These calculated values have been blurred a little, so none is exact.

Evaluating the ΔE_c (Si₀.₈₇₅Ge₀.₁₂₅ relative to Si) for the Si/Si₁₋ₓGeₓ (x = 0.125) heterojunction, coherently strained to (001)-oriented Si₀.₂₅Ge₀.₇₅ with approximate HSE06 + spin-orbit coupling gives 0.35 eV.
The approximate HSE06 site-energy difference ΔE (In₀.₂₅Ga₀.₇₅N interior − GaN interior) for Be substituting for Ga or In at the In₀.₂₅Ga₀.₇₅N/GaN(0001) interface (at a coverage of 2.85 × 10¹⁴ atoms cm⁻²) is about -0.38 eV.
In the approximate HSE06 description of Li on Ga's site next to Ti on Ga's site in beta-Ga2O3 (C2/m), the binding energy E_b for neutral pair from neutral constituents (isolated defects minus complex) is about 3.0 eV.
The approximate r2SCAN prediction for the grain boundary segregation energy for the lowest-energy site of zirconium in rhodium at 550 K is about -0.69 eV.
Approximate PBE0 puts the binding energy E_b for B_{N}[0] + C_{N}[-] → (B_{N}–C_{N})[-] (isolated defects minus complex) for a B–C defect pair (B_{N}–C_{N}) in h-BN at about 0.0 eV.
The approximate r2SCAN migration barrier ΔE_m in all three dimensions (upper limit) for diffusion of Hf-site Zr via Hf vacancies in HfO₂ (P2₁/c, No. 14, monoclinic, q = -4) is 3.90 eV.
Next is a Σ = 9 (114) CSL boundary in molybdenum (cell multiplied by 2) with C inserted at interstitial positions 1 and 3 and the Mo atom missing from the roomy position, where approximate r2SCAN puts the segregation energy per point defect at about -1.24 eV.
Entry for diffusion of Zn-site Al via Zn vacancies in ZnSe (q = -1): approximate HSE06 peak energy of the highest guest-atom jump = 1.28 eV.
For a system consisting of interstitial Br (Brᵢ) diffusion in ZrSiO₄ (I4₁/amd, No. 141, zircon-type, q = +1), the approximate r2SCAN migration energy along [0 0 1] is about 0.4 eV.
For phosphorus in tantalum at 450 K, we find the approximate r2SCAN ΔG_seg at grain boundaries to be about -2.0 eV.
Entry for the Cl interstitial at the interface between Si₀.₅Ge₀.₅ and the Si(111) substrate (at a coverage of 0.65 × 10¹⁴ atoms cm⁻²) (remark: the alloy is an ordered stand-in): approximate r2SCAN E_seg (relative to bulk Si₀.₅Ge₀.₅) = about 0.0 eV.
The approximate r2SCAN+rVV10 with HSE06 band edges result for the Φ_Bn of the interface between V(110) and CaO(110) is 1.6 eV.
The short answer is that the approximate HSE06 metastable E_c − ε(2+/+) for a Si–Zr defect pair (Si_{La}–Zr_{La}) in hexagonal La₂O₃ is about 0.65 eV.
Modelling the interface between TiN(001) and WSi₂(001) with approximate r2SCAN+rVV10, one finds that the interfacial cleavage energy is about 1.80 J/m2.
